Q: What does ML-r2SCAN+rVV10 give for the polar orthorhombic hafnia-type ZrO2(210)/Sb(0001) interface (remark: this method failed a lab check)?
A: The reversible work per unit area to separate the interface into two free surfaces is 0.5 J/m².

Task: estimate the ML-RPBE result for GdMo2O2(101) surface [I4/mmm].
Answer: oxygen adsorption energy calculated with the RPBE functional -1.8 eV